All results below come from a machine-learned surrogate that estimates what the named method would give; none is a calculation or measurement. Some random noise has been added.

The surrogate HSE06 neutral-pair binding energy (positive when the pair is more stable than its separate neutral parts) for the nearest-neighbour configuration of a single F interstitial and substitutional Al in silicon is 1.70 eV.
The interstitial detachment energy (cost of moving the added interstitial far from the cluster, all species neutral) for Ge containing an interstitial vanadium atom attached to a vacancy with four Zn on neighbouring lattice sites, according to surrogate HSE06, is about 2.3 eV.
In surrogate HSE06, the pair binding energy (energy of the isolated neutral defects minus that of the neutral pair) associated with a pair of adjacent defects in germanium comprising an extra H atom between lattice sites and substitutional Br is 1.9 eV.
For a system consisting of SiGe (F-43m) containing H occupying one Ge site and an extra O atom between lattice sites as nearest neighbours, the surrogate HSE06 binding energy (energy released when two neutral defects form a neutral pair) is about 2.05 eV.
Surrogate HSE06 | the nearest-neighbour pair of substitutional Ru and the W interstitial in silicon | pair stabilization energy (energy saved by combining two neutral defects into a neutral complex) | about 1.98 eV
Estimated pair binding energy for Pt on the Ge sublattice and Ni on the Ge sublattice in adjacent positions in the SiGe lattice (remark: all defects neutral) (surrogate HSE06): 0.0 eV.
Within the surrogate HSE06 approximation, the binding energy (energy released when two neutral defects form a neutral pair) for a complex of a single Be atom replacing Ge and Ba occupying one Si site at nearest-neighbour separation in SiGe, ordered as zinc blende (the real alloy is random) takes the value about 1.99 eV.
